Learned estimates of DFT results for possibly hypothetical materials:

When the (201) surface of BiAsS3 [Pnma] (from the bulk band edges) is calculated with ML-r²SCAN+rVV10, the valence band maximum below the vacuum level is 5.7 eV.

We ran ML-r2SCAN on Ti3Al4Cu2Ag2 [Cm] and found that its Drude plasma frequency is 2.5 eV.

We ran ML-r2SCAN on the Zn–Se antisite pair in Zn8Te7Se [F-43m] (charge: 0) and found that its formation energy of a pair of neighbouring anti-site defects is 4.9 eV.

When Mg5Ti3Ga6SiO22 [P-1] is calculated with ML-r2SCAN, the electron band mass is 4 m₀.

We ran ML-r2SCAN on AgCd2BiS4 [I-42m] (remark: without LO-TO splitting) and found that its highest-frequency Γ mode without LO–TO splitting is 295 cm^-1.

When CaCr2O6(201) surface [C2/m] (from the bulk band edges) is calculated with ML-HSE06, the valence band maximum below the vacuum level is 7.8 eV.

We ran ML-r²SCAN+U on CoSnNbO6 [P321] and found that its modulus of elasticity in shear is 105 GPa.

We ran ML-r2SCAN on a neutral Ag-site vacancy (VAg) in Ca2Pt4Ag3 [Cmce] (Ag-rich growth conditions) and found that its ΔE_f is 0.8 eV.